Surrogate-model predictions

compound; method; remark; work of separation [J/m²]
ThN(111) grown on TiSi2(010) [Fddd]; surrogate r2SCAN+rVV10; -; 2.9
MoN(10-10) grown on BaZrO3(110); surrogate r2SCAN+rVV10; this method failed a lab check: work of separation; 1.7
Tm(0001) grown on Cu3Au(111); surrogate r2SCAN+rVV10; -; 3.4
LaSF(001) grown on CsCl(110); surrogate r2SCAN+rVV10; -; 0.3
Pm-3m TlCl(100) on Fm-3m CeO2(110); surrogate r2SCAN+rVV10; -; 0.5
Fm-3m Fe3Al(100) on Pna21 BiInO3(110); surrogate r2SCAN+rVV10; this method failed a lab check: work of separation; 1.9
MgI2(0001) grown on BaSe3(100); surrogate r2SCAN+rVV10; -; 0.2
AuZn(111) grown on Nb2B3(111); surrogate r2SCAN+rVV10; -; 2.6
Mo3Ge(111) grown on GdVO4(100); surrogate r2SCAN+rVV10; this method failed a lab check: work of separation; 1.7
ZnF2(100) grown on Te3SeO8(001); surrogate r2SCAN+rVV10; -; 0.4
Ge(100) grown on SrBiO3(010); surrogate r2SCAN+rVV10; -; 1.9
Au(001) on fluorite-type CoSi2(111); surrogate r2SCAN+rVV10; this method has passed no lab check, and failed one on pairs that react; 2.7
V3Sb(100) grown on Pd4S(001); surrogate r2SCAN+rVV10; -; 4.3
BaNbO3(100) grown on YAg(100); surrogate r2SCAN+rVV10; -; 2.3
Y3Ge5(010) grown on ZrSe3(001); surrogate r2SCAN+rVV10; this method failed a lab check: work of separation; 0.9
C2/m NbAs2(001) on Fd-3m Si(110); surrogate r2SCAN+rVV10; this method failed a lab check: work of separation; 2.8
Pm-3m ScAl3(110) on Cmcm Zr3AlN(021); surrogate r2SCAN+rVV10; -; 2.9
CrB(021) grown on Al(111); surrogate r2SCAN+rVV10; -; 4.8
ScGe(001) grown on CrB4(101); surrogate r2SCAN+rVV10; -; 2.5
Au(001) on B-ended VB2(0001) (aluminium diboride structure); surrogate r2SCAN+rVV10; this method has passed no lab check, and failed one on pairs that react; 2.6
BaPd(010) grown on bcc W(100); surrogate r2SCAN+rVV10; -; 2.4
P4/mmm K2PtCl4(001) on I-42m Zr3GeO8(001); surrogate r2SCAN+rVV10; -; 0.3
Pd(111) on scheelite-type CaWO4(001); surrogate r2SCAN+rVV10; this method failed a lab check: a work of adhesion's change between two substrates; 0.7
Fm-3m VH2(110) on P-3m1 AgScSe2(10-10); surrogate r2SCAN+rVV10; this method failed a lab check: work of separation; 1.2
Cd(0001) on aluminium diboride-type ScB2(10−11); surrogate r2SCAN+rVV10; this method has passed no lab check, and failed one on pairs that react; 1.6
BaMoO3(100) grown on SrHfO3(001); surrogate r2SCAN+rVV10; this method failed a lab check: work of separation; 1.6
ZnAl2O4(100) grown on CaS(100); surrogate r2SCAN+rVV10; -; 1.5
NiAl(110) on orthorhombic perovskite-type LaInO3(010); surrogate r2SCAN+rVV10; this method failed a lab check: a work of adhesion's change between two substrates; 2.4
Fm-3m CaSe(100) on F-43m TiPtGe(100); surrogate r2SCAN+rVV10; -; 1.5
Cmcm ScGe2(010) on C2/m TaAs2(20-1); surrogate r2SCAN+rVV10; -; 2.3
MoN(11-20) grown on Hf2S(0001); surrogate r2SCAN+rVV10; -; 4.7
Immm CsO(011) on I-42d ZnGeP2(101); surrogate r2SCAN+rVV10; -; 0.5